Within ML-r2SCAN, non-crystalline Zr₀.₆₉Si₀.₂₃N₀.₀₇Cu₀.₀₁ (remark: a learned potential made the glass) is found to have a ΔE_form of -0.60 eV/atom.
Within ML-r2SCAN with HSE06 band edges, the sulfur vacancy in orthorhombic CuS₂SeSnY [Cmcm] (in the growth that favours it most) (remark: further charges may be stable) is found to have a midgap formation energy of 2.28 eV.
Within ML-r2SCAN+rVV10, Cu3Au(111) on NaTaO3(010) (orthorhombic perovskite structure) (remark: this method failed a lab check) is found to have a work of separation W_sep of 0.61 J/m2.
orthorhombic Ge₅O₄Se₆ [Pnna] was studied in ML-r2SCAN, where its bulk modulus B0 equals 15.2 GPa.
Within ML-r2SCAN+U, rhombohedral copper iron palladium oxide (Cu₂Fe₃PdO₈) [R3̄m] is found to have a plasma frequency ωp of 1.02 eV.
Within ML-r2SCAN with HSE06 band edges, SnP3 on c-BN(110) (remark: this method failed a lab check) is found to have a Schottky barrier to the conduction band of 2.66 eV.
Within ML-r2SCAN, La2ZrTi4O13 [P1] is found to have a bulk modulus B0 of 159 GPa.
S on N's site in CaMg2N2 [P-3m1] was studied in ML-r2SCAN with HSE06 band edges (remark: further charges may be stable), where its donor level (1+/0) above Ev equals 3.28 eV.
Within ML-r2SCAN+D3, non-crystalline S₀.₅₂As₀.₁₉Si₀.₁₆Sb₀.₁₃ (remark: a learned potential made the glass) is found to have an energy of formation per atom of -0.34 eV/atom.
Within ML-r2SCAN+rVV10, tetragonal potassium thallium bromide (KTlBr₄) [I4₁/a] is found to have a bulk modulus B0 of 15.6 GPa.
Within ML-r2SCAN+rVV10, monoclinic C₁₂H₁₁MnP₂O [P2₁] is found to have an effective mass (holes) of 15.9 m_0.
Within ML-r2SCAN, HfRhBi [F-43m] is found to have a rigidity modulus of 58 GPa.